Machine-learning estimates for possibly hypothetical materials

We ran ML-r2SCAN with HSE06 band edges on the point defect O_i in SrTe2O7 [#74] (defect formation energy minimized over growth conditions) (remark: further charges may be stable) and found that its defect formation energy at mid-gap is 2.5 eV.

When In vacancy in Sr3InAs3 [R-3m] (in the growth that favours it most) is calculated with ML-r2SCAN+rVV10 with HSE06 band edges (remark: further charges may be stable), the defect formation energy at mid-gap is 1.8 eV.

When the point defect Pd_i in In3GaAs4 [#215] is calculated with an ML model of the study of a defect (r2SCAN+rVV10, against HSE06's band edges) (remark: further charges may be stable), the defect formation energy at mid-gap under the most favorable growth conditions is 1.5 eV.

When F on O's site in Sc3GaO6 [R-3] (in the growth that favours it most) is calculated with ML-r2SCAN with HSE06 band edges (remark: further charges may be stable), the defect formation energy at mid-gap is 0.1 eV.

We ran ML-r2SCAN+rVV10 with HSE06 band edges on the point defect F_Se in germanium diselenide (GeSe2) [#14] (defect formation energy minimized over growth conditions) (remark: further charges may be stable) and found that its defect formation energy at mid-gap is 1.2 eV.

We ran ML-r2SCAN with HSE06 band edges on the point defect Ni_Mg in zinc blende magnesium sulfide (defect formation energy minimized over growth conditions) (remark: further charges may be stable) and found that its defect formation energy at mid-gap is 0.8 eV.

When the point defect Al_Si in Cu2ZnSiTeS3 [#8] (defect formation energy minimized over growth conditions) is calculated with ML-r2SCAN with HSE06 band edges (remark: further charges may be stable), the defect formation energy at mid-gap is 0.1 eV.

When the point defect V_O in scandium pyrogermanate (Sc2Ge2O7) [#15] (defect formation energy minimized over growth conditions) is calculated with ML-r2SCAN with HSE06 band edges (remark: further charges may be stable), the defect formation energy at mid-gap is 0.7 eV.

When the point defect As_O in barium peroxide (BaO2) [#139] is calculated with an ML model of the study of a defect (r2SCAN, against HSE06's band edges) (remark: further charges may be stable), the defect formation energy at mid-gap under the most favorable growth conditions is 5.8 eV.

We ran ML-r2SCAN+rVV10 with HSE06 band edges on interstitial Se in MgCd4Se5 [P63/mmc] (in the growth that favours it most) (remark: further charges may be stable) and found that its defect formation energy at mid-gap is 1.3 eV.

When the point defect P_S in Ag6SiO4(SO4) [#141] is calculated with an ML model of the study of a defect (r2SCAN, against HSE06's band edges) (remark: further charges may be stable), the defect formation energy at mid-gap under the most favorable growth conditions is 0.6 eV.

We ran ML-r2SCAN with HSE06 band edges on a substitutional Dy impurity at the F site in Rb5KF6 [C2/m] (optimal growth conditions for forming the defect) (remark: further charges may be stable) and found that its defect formation energy at mid-gap is 0.7 eV.

We ran ML-r2SCAN+rVV10 with HSE06 band edges on the point defect V_S in In2TeS4 [#87] (defect formation energy minimized over growth conditions) (remark: further charges may be stable) and found that its defect formation energy at mid-gap is 1.5 eV.

When the point defect Sr_Te in K2Sr8Te9 [#166] (defect formation energy minimized over growth conditions) is calculated with ML-r2SCAN with HSE06 band edges (remark: further charges may be stable), the defect formation energy at mid-gap is 1.9 eV.

We ran ML-r2SCAN with HSE06 band edges on the point defect O_Sb in DyPtSb [#216] (defect formation energy minimized over growth conditions) (remark: further charges may be stable) and found that its defect formation energy at mid-gap is 4.1 eV.

We ran ML-r2SCAN with HSE06 band edges on the point defect V_Rh in Zr2CoRhSb2 [#6] (defect formation energy minimized over growth conditions) (remark: further charges may be stable) and found that its defect formation energy at mid-gap is 0.9 eV.